Estimated by a model fitted to DFT

α-quartz SiO2, substitutional P on the Si sublattice paired with interstitial Cr / ML-estimated HSE06 (remark: shallow levels aren't counted) / position of the 0/-1 level above the VBM 6.13 eV
HfO2 in Pca21, N at an interstitial site with K at an interstitial site as its nearest neighbour / ML-estimated HSE06 (remark: shallow levels aren't counted) / 0/-2 level, VBM-referenced 5.69 eV
β-Ga2O3, substitutional Li on the Ga site adjacent to K at an interstitial site / ML-HSE06 (remark: shallow levels aren't counted) / ε(+1/0) above the valence band maximum 1.07 eV
Hf0.5Zr0.5O2 in hafnia's polar orthorhombic form, with Hf and Zr in alternate (001) planes, extra, interstitial C atom beside W substituting for Hf / ML-HSE06 (remark: shallow levels aren't counted) / ε(+2/+1) − E_V 3.06 eV
wurtzite AlN, single Sn atom replacing Al next to the Zr-on-Al substitution / estimated HSE06 (remark: shallow levels aren't counted) / (+2/0) level measured from the valence band maximum 3.65 eV
monoclinic ZrO2, substitutional Mg on the Zr sublattice beside substitutional Ba on the Zr sublattice / surrogate HSE06 (remark: shallow levels aren't counted) / transition level above valence band (-2/-4) 2.48 eV
β-Si3N4, B occupying one Si site immediately neighbouring Y occupying one Si site / estimated HSE06 (remark: shallow levels aren't counted) / transition level above valence band (0/-1) 1.12 eV
h-BN in P63/mmc, P_B-Cu_i complex / ML-HSE06 (remark: shallow levels aren't counted) / ε(0/-1) above the valence band maximum 4.19 eV
4H-SiC, 1NN complex of Be at an interstitial site with a single F atom replacing C / estimated HSE06 (remark: shallow levels aren't counted) / energy of the +3/+2 transition above the valence band top 1.18 eV
zinc-blende GaP, Br_P-Zr_Ga pair / ML-HSE06 (remark: shallow levels aren't counted) / transition level above valence band (+1/0) 1.78 eV
C in Fd-3m, C_i interstitial beside titanium replacing a carbon atom / estimated HSE06 (remark: shallow levels aren't counted) / (+1/0) level measured from the valence band maximum 1.15 eV
zinc-blende GaAs in F-43m, Li on the Ga sublattice as a nearest neighbour of Ga occupying one As site / surrogate HSE06 (remark: shallow levels aren't counted) / thermodynamic 0/-1 level above the valence band 0.54 eV